All values below are estimates from a machine-learned model of what the named method would give, not calculations or measurements. Some random noise has been added.

The ML-predicted r2SCAN+rVV10 data give the relaxed work of separation (impurity left on the energetically preferred surface) for the interface between Ga(010) and TiO2(110) (rutile structure) containing 1 ML of C (remark: this method failed a lab check: a work of adhesion's change between two substrates) as about 0.83 J/m2.
The ML-predicted r2SCAN prediction for the interfacial work of separation (both surfaces relaxed, impurity retained by the one that binds it more strongly) of the Pd(111)/La2O3(0001) (A-type sesquioxide structure) junction incorporating 9.4e14 atoms/cm² of O (remark: not checked against measurements) is about 0.9 J/m2.
As for TiO2-ended SrTiO3(001) (cubic perovskite structure) coated with Ni(001), with Mn at a coverage of 0.62 ML at the boundary (remark: not checked against measurements), the impurity-modified work of separation with ML-predicted r2SCAN comes out at about 2.6 J/m².
Estimated interfacial work of separation (both surfaces relaxed, impurity retained by the one that binds it more strongly) for the In(101)/TiN(110) (rock salt structure) interface with O at an areal density of 11.9 nm^-2 (remark: this method has passed no lab check, and failed one on pairs that react) (ML-predicted r2SCAN+rVV10): 1.1 J/m².
In ML-predicted r2SCAN+rVV10, the relaxed interfacial work of separation associated with the interface between Cu3Au(111) and IrO2(110) (rutile structure) containing O at 7.5 atoms per nm² (remark: this method has passed no lab check, and failed one on pairs that react) is 2.3 J/m2.
We report the ML-predicted r2SCAN+rVV10 relaxed work of separation (cost per unit area of detaching the film, with the impurity on the more favourable face) for an interface holding H at a coverage of 2.83 ML between K(110) and TaN-ended TaN(10-11) (tungsten carbide structure) (remark: this method has passed no lab check, and failed one on pairs that react) as 1.74 J/m2.
The entry for Pt(111) on ZrO2(001) (tetragonal zirconia structure) with a sheet density of 7.7e14 Zr atoms per cm² where the two meet (remark: not checked against measurements) records the ML-predicted r2SCAN relaxed film-substrate work of separation as 1.9 J/m².
Result for Pd(111) in contact with ZrO2(110) (polar orthorhombic hafnia structure) across an interface containing 6.7e14 Mn atoms per square centimetre (remark: not checked against measurements), ML-predicted r2SCAN level, relaxed work of adhesion: 2.1 J/m².
